ML estimates for possibly hypothetical materials.

With ML-r²SCAN, we obtain for GaTi3Si3O12N (space group No. 146) (temperature: 300) a κL (avg., isotopically pure, 300 K, r2SCAN-BTE) of 6.6 W/mK.
Calculations on V3WMo (space group No. 12) with ML-r²SCAN yield an estimated energy band gap of 0.00 eV.
Calculations on the (001) surface of FeReON3H2 (space group Pm) with ML-r2SCAN+rVV10 yield an E_surf of 0.63 J/m2.
Calculations on the (11-1) LiTlCl4 surface (space group No. 14) with ML-r2SCAN+rVV10 yield an E_surf of 0.18 J/m2.
With ML-r2SCAN+rVV10, we obtain for Sb2Te(0001) (P-3m1) on a GaAs(111)B (F-43m) substrate, coincidence cell 4 (remark: this method failed a lab check) a W_sep of 0.54 J/m2.
Calculations on v(Sb) in CaMg2Sb2 (space group No. 164) with ML-HSE06 (remark: further charges may be stable) yield an E(+/0) - E_VBM of 1.25 eV.
Calculations on Se(i) in BeSe (space group No. 225) (at the chemical potential limit most favorable to the defect) with ML-r2SCAN with HSE06 band edges (remark: further charges may be stable) yield a midgap formation energy of 3.22 eV.
With ML-r²SCAN, we obtain for K2MgPuO6 (space group Fm-3m) a valence-band hole effective mass of 5.6 m_e.
Calculations on melt-quenched amorphous Si0.81Al0.19O1.659N0.164 with ML-HSE06 (remark: a learned potential made the glass) yield an estimated Eg including tail states of 5.34 eV.
With ML-HSE06, we obtain for Tl3Ag2IF3 (space group No. 4) an estimated energy band gap of 1.44 eV.
Calculations on ErCoGe (space group No. 62) with ML-r²SCAN yield a bare plasma frequency ωpl of 1.74 eV.
With ML-r²SCAN, we obtain for CsAg3Zn4F12 (space group P2) a conduction-band effective mass of 0.47 m_e.